Surrogate-model predictions

We ran ML-predicted r2SCAN+rVV10 on a film of tetragonal Nb3Si(100) on orthorhombic AlGaN2(100) [wurtzite (11-20)] (remark: this method failed a lab check: work of separation) and found that its ideal work of separation is 3.05 J m-2.
When Pm-3m CsCl(100) on C2/c Ba2ZnO3(001) is calculated with ML-predicted r2SCAN+rVV10, the ideal work of separation is 0.56 J m-2.
When a film of TiSi2(010) (Fddd) on α-Ti3AlC2(0001) is calculated with ML-predicted r2SCAN+rVV10, the ideal work of separation is 3.78 J m-2.
We ran ML-predicted r2SCAN+rVV10 on a film of cubic TbHg(110) on orthorhombic CaCl2(010) (remark: this method failed a lab check: work of separation) and found that its ideal work of separation is 0.54 J m-2.
We ran ML-predicted r2SCAN+rVV10 on a film of orthorhombic LiC(011) on cubic GaN(110) and found that its ideal work of separation is 1.51 J m-2.
We ran ML-predicted r2SCAN+rVV10 on Pm-3n Nb3Te(110) on P4/mbm Nb3Si2(100) and found that its ideal work of separation is 4.6 J m-2.
When a film of cubic SrZrO3(110) on spinel Co3O4(110) is calculated with ML-predicted r2SCAN+rVV10, the ideal work of separation is 2.57 J m-2.
When C2/c Pd5B2(100) on C2/m Sr2Ru3O10(100) is calculated with ML-predicted r2SCAN+rVV10, the ideal work of separation is 1.43 J m-2.
When P63/mmc Pt2Si3(10-10) on Cmcm Pd3Te2(010) is calculated with ML-predicted r2SCAN+rVV10, the ideal work of separation is 2.03 J m-2.
We ran ML-predicted r2SCAN+rVV10 on a film of orthorhombic Pd3Te2(110) on fcc Pd(100) and found that its ideal work of separation is 2.6 J m-2.
We ran ML-predicted r2SCAN+rVV10 on a film of cubic TbHg(111) on hexagonal AuSn(0001) and found that its ideal work of separation is 3.01 J m-2.
When a film of marcasite-type NiSb2(010) on orthorhombic NiSi(011) is calculated with ML-predicted r2SCAN+rVV10, the ideal work of separation is 2.08 J m-2.